Machine-learning estimates, not calculations

We ran ML-r2SCAN+rVV10 on half-Heusler YPtSb(100)/NaCl-type LiI(100) and found that its ideal work of separation (W_sep) is 0.5 J m-2.
We ran ML-r2SCAN+rVV10 on D0a Cu3Al(001)/fcc Cu(110) and found that its ideal work of separation (W_sep) is 3.2 J m-2.